Approximate values from a learned model:

ML-r2SCAN+rVV10 predicts that K4La3US8 (R-3m) has an electron density of states mass of 0.9 m_e.
ML-r2SCAN+U gives CaV3O(PO4)3 (P21/m) an electron density of states mass of 8 m_e.
ML-r2SCAN+U gives InScO₃ (R3̄c) an electron density of states mass of 0.4 m_e.
ML-r2SCAN+U gives Zn₂VO(CrO₄)₂ (I4cm) an electron density of states mass of 8 m_e.
ML-DFT (r2SCAN) predicts that SrMgIn₂O₅ (Pnma) has an electron density of states mass of 0.3 m_e.
ML-r2SCAN+rVV10 predicts that RbBaTaS4 (Pnma) has an electron density of states mass of 1.9 m_e.
ML-r2SCAN+rVV10 predicts that Li₂HgSiTe₄ (I4̄2m) has an electron density of states mass of 0.3 m_e.
ML-r2SCAN+rVV10 gives Ba2Cd3CaS6 (C2/m) an electron density of states mass of 0.3 m_e.
ML-r2SCAN+U gives CaSi₃Ti₄O₁₂ (P2₁/c) an electron density of states mass of 9 m_e.
ML-r2SCAN+rVV10 gives Cs₄ZnTe₅ (C2/c) an electron density of states mass of 2.1 m_e.
ML-r2SCAN+U predicts that Cu₅Co₁₃O₂₄ (Cm) has an electron density of states mass of 9 m_e.
ML-r2SCAN+rVV10 gives Rb₄BrF₃ (Cmmm) an electron density of states mass of 0.5 m_e.
ML-DFT (r2SCAN) gives Na3Br2F (Cmc21) an electron density of states mass of 0.4 m_e.
ML-r2SCAN+rVV10 predicts that NaTh2GaTeBrCl6 (R3m) has an electron density of states mass of 13 m_e.
ML-r2SCAN+U predicts that Be₃Mn₄Ge₃O₁₂Se (P4̄3n) has an electron density of states mass of 0.4 m_e.
ML-DFT (r2SCAN) gives Sr₂Ho(BO₃)₂Cl (P2₁/m) an electron density of states mass of 0.6 m_e.
ML-r2SCAN+rVV10 predicts that Ge8SeS6O (Pm) has an electron density of states mass of 1.0 m_e.
ML-DFT (r2SCAN) predicts that Y₂OSe₂ (Amm2) has an electron density of states mass of 0.9 m_e.
ML-r2SCAN+rVV10 predicts that InS2 (C2/c) has an electron density of states mass of 0.4 m_e.
ML-r2SCAN+rVV10 gives FeIn₂Se₄ (I4̄) an electron density of states mass of 1.0 m_e.
ML-r2SCAN+rVV10 gives RbLiNpS₃ (Cmcm) an electron density of states mass of 7 m_e.
ML-r2SCAN+rVV10 gives NaGeSbBr6 (P312) an electron density of states mass of 0.9 m_e.
ML-r2SCAN+rVV10 predicts that Nb₂SiO₇ (F222) has an electron density of states mass of 1.7 m_e.
ML-r2SCAN+rVV10 gives BaCaCdHgS₄ (C2/m) an electron density of states mass of 0.4 m_e.